Output of a DFT surrogate for real and hypothetical materials.

Within an ML model of a dielectric-dependent hybrid with spin–orbit coupling, the β-Ga2O3/β-(AlxGa1−x)2O3 (x = 0.75) heterojunction, pseudomorphic on β-Al0.75Ga1.25O3(010) (remark: this method failed a lab check) is found to have a CBO (second layer − the first layer) of 1.55 eV.

Within an ML model of a dielectric-dependent hybrid with spin–orbit coupling, β-AlGaO3/β-Al1.5Ga0.5O3 on β-In0.5Ga1.5O3(010) (remark: this method failed a lab check) is found to have a CBO (second layer − the first layer) of 0.37 eV.